crystal, space group, case, functional, remark, result
TaPt3 in contact with InP(100), -, -, ML-r2SCAN with HSE06 band edges, this method failed a lab check, n-type Schottky barrier height 0.41 eV
tetragonal Li2Mn3Nb2O8, P4/ncc, (111) facet, ML-r²SCAN, -, Ead of Cl using r²SCAN -2.36 eV
Na2SrGe4S10, C2/m, "neutral S vacancy, S-rich", ML-r²SCAN, -, formation energy 1.07 eV
tetragonal C4H12AuN, P4/nmm, (114) facet, ML-r²SCAN, -, surface energy γ 0.05 J m-2
SmTaSeN2, P212121, (001) surface, an ML model of the study of adsorption in HSE06 (starting from r2SCAN's structures), -, HSE06 adsorption energy of H 0.10 eV
triclinic Y2TeO6, P-1, T = 300 K, ML-r²SCAN, -, monoisotopic lattice thermal conductivity 6.2 W/m·K
tetragonal KSrTa2O6, P4/mmm, -, ML-r2SCAN+rVV10, -, incompressibility 208 GPa
Zr3VB4P24, P4mm, -, ML-r²SCAN, -, predicted bandgap 0.00 eV
tetragonal RbTlAg2Ge2S6, P4cc, temperature: 300, ML-r²SCAN, -, "isotopically pure average lattice thermal conductivity at 300 K (r2SCAN, BTE) 0.320 W/m·K"
kesterite Cu2BeSnSe4, -, "substitutional Sb on the Sn site, Δμ at the growth limit of lowest defect ΔHf", ML-r2SCAN with HSE06 band edges, further charges may be stable, midgap formation energy 0.81 eV
"ZrO2 with a Ta3La overlayer, with 4.5 interfacial O atoms per nm²", -, -, ML-r²SCAN, a learned potential made the glass; this method failed a lab check, effective metal work function 3.53 eV
triclinic TiPtF6, P1, -, ML-r²SCAN, -, hole effective mass mh* 9.1 m₀
Al8SiO14, Cm, -, ML-r²SCAN, -, G 96 GPa
hexagonal CdSe(10-10) with an orthorhombic PtGe(001) overlayer, -, -, ML-r2SCAN+rVV10, this method failed a lab check, W_sep 0.81 J m-2
MoPd2, I41/amd, (110) surface, ML-r²SCAN, -, E_vac − EF 4.81 eV
hexagonal PrNiZn4, P-6m2, (11-22) facet, ML-r²SCAN, -, surface energy γ 1.28 J m-2
trigonal RbAl14Ag2Sn7, P3, -, ML-r2SCAN+rVV10, -, predicted bandgap 0.00 eV
tetragonal Ag8Au, I4/mmm, "neutral Ag-site vacancy, Ag-rich", ML-r²SCAN, -, formation energy 0.71 eV
HfO2 with an InIr overlayer, -, -, ML-r²SCAN, a learned potential made the glass, ideal work of separation with unrelaxed surfaces 0.82 J m-2
Mo host with Bi solute at T = 600 K, -, -, ML-r²SCAN, -, grain boundary segregation free energy -1.64 eV
"non-crystalline C-Zr-N-H (20 at.% Zr, 16 at.% N and 13 at.% H, balance C, ρ = 2.562 g/cm³)", -, -, ML-r2SCAN+rVV10, a learned potential made the glass, modulus of elasticity in tension 240 GPa
F-43m LuNiSb(110) on F-43m CdTe(110), -, -, ML-r2SCAN+rVV10 with HSE06 band edges, -, VBM of LuNiSb relative to CdTe 1.37 eV
Ti4SnC3, P63/mmc, (0001) surface, ML-r2SCAN+rVV10, -, E_vac − EF 4.84 eV
metallic rhodium (Rh), -, single lithium impurity atom, ML-r²SCAN, -, solution enthalpy referenced to the pure solute element -0.19 eV